{"formula": "Y2NbIr4Bi3", "sg": "P-6m2", "xc": "ML-r²SCAN", "C33 [GPa]": 194}
{"formula": "SrRh6Bi4", "sg": "P2/m", "xc": "ML-r²SCAN", "largest principal value of ω_p [eV]": 3.17}